Surrogate-model predictions

With surrogate r2SCAN+rVV10, we obtain for I4/mmm La2BiO2(103) on P63/mmc Ru(10-10) an ideal work of separation (W_sep) of 2.18 J m⁻².
With surrogate r2SCAN+rVV10, we obtain for Pm-3m HfRu(110)/Pm-3m Sc₃InN(110) an ideal work of separation (W_sep) of 2.72 J m⁻².
With surrogate r2SCAN+rVV10, we obtain for Fm-3m Co₂MnGe(100)/Fm-3m ScAs(100) an ideal work of separation (W_sep) of 3.38 J m⁻².
Calculations on Cmcm ZrGe₂(021)/Pnma Cr₃C₂(001) with surrogate r2SCAN+rVV10 yield an ideal work of separation (W_sep) of 3.26 J m⁻².
Calculations on Fm-3m Rh(100)/Pnma PtSi(100) with surrogate r2SCAN+rVV10 yield an ideal work of separation (W_sep) of 4.31 J m⁻².
Calculations on Fd-3m Ge(110)/P-3m1 CaZn₂As₂(10-11) with surrogate r2SCAN+rVV10 yield an ideal work of separation (W_sep) of 0.75 J m⁻².
With surrogate r2SCAN+rVV10, we obtain for I4/mmm MoSi₂(101)/R-3m KErTe₂(10-14) (remark: this method failed a lab check: work of separation) an ideal work of separation (W_sep) of 0.96 J m⁻².
With surrogate r2SCAN+rVV10, we obtain for I4₁md NbP(001)/F-43m CdS(110) (remark: this method failed a lab check: work of separation) an ideal work of separation (W_sep) of 2.26 J m⁻².
With surrogate r2SCAN+rVV10, we obtain for Fd-3m ZnCr2O4(100) on Pnnm FeAs2(101) an ideal work of separation (W_sep) of 1.66 J m⁻².
Calculations on P-421m BaS3(100) on I4/mmm Sr4As2O(001) with surrogate r2SCAN+rVV10 yield an ideal work of separation (W_sep) of 0.9 J m⁻².
Calculations on P213 PtAl(111) on Fd-3m CoAl2O4(111) with surrogate r2SCAN+rVV10 (remark: this method failed a lab check: work of separation) yield an ideal work of separation (W_sep) of 2.12 J m⁻².
With surrogate r2SCAN+rVV10, we obtain for CoAl(110) deposited on anti-CdI2-structured Ta₂C(01−12) (remark: this method has passed no lab check, and failed one on pairs that react) a separation work of 3.57 J m⁻².
With surrogate r2SCAN+rVV10, we obtain for Cmcm TiSi₂(010)/Fm-3m InTe(110) an ideal work of separation (W_sep) of 1.7 J m⁻².
Calculations on Fm-3m HfN(100)/R-3 BaSnF₆(11-20) with surrogate r2SCAN+rVV10 (remark: this method failed a lab check: work of separation) yield an ideal work of separation (W_sep) of 2.81 J m⁻².
With surrogate r2SCAN+rVV10, we obtain for P4/mcc TaTe₄(100)/C2/m Nb₂Se(001) an ideal work of separation (W_sep) of 0.66 J m⁻².
With surrogate r2SCAN+rVV10, we obtain for P-3m1 TiS₂(0001)/I4₁/amd ZrSiO₄(100) an ideal work of separation (W_sep) of 0.32 J m⁻².
With surrogate r2SCAN+rVV10, we obtain for P2₁/m ZrS₃(001)/Pnma YAlO₃(100) an ideal work of separation (W_sep) of 0.49 J m⁻².
With surrogate r2SCAN+rVV10, we obtain for I4/mmm NbPd3(001) on Fm-3m Li2Te(111) (remark: this method failed a lab check: work of separation) an ideal work of separation (W_sep) of 1.19 J m⁻².
With surrogate r2SCAN+rVV10, we obtain for P-3m1 CaZn2P2(0001) on I4/mcm AgAuF4(112) an ideal work of separation (W_sep) of 0.82 J m⁻².
With surrogate r2SCAN+rVV10, we obtain for P4/mmm MnIr(110)/R-3m RbTmS₂(10-11) (remark: this method failed a lab check: work of separation) an ideal work of separation (W_sep) of 1.23 J m⁻².
With surrogate r2SCAN+rVV10, we obtain for Pbam Ca2SnO4(010) on P4/nmm PbClF(001) an ideal work of separation (W_sep) of 0.68 J m⁻².
Calculations on Os(0001) deposited on anti-anatase-structured Mo₂N(101) with surrogate r2SCAN+rVV10 (remark: this method has passed no lab check, and failed one on pairs that react) yield a separation work of 4.53 J m⁻².
With surrogate r2SCAN+rVV10, we obtain for Fm-3m YP(100)/F-43m InSb(100) (remark: this method failed a lab check: work of separation) an ideal work of separation (W_sep) of 0.68 J m⁻².
Calculations on C2/c Cu₆Sn₅(100)/Pm-3m LaPb₃(100) with surrogate r2SCAN+rVV10 yield an ideal work of separation (W_sep) of 1.55 J m⁻².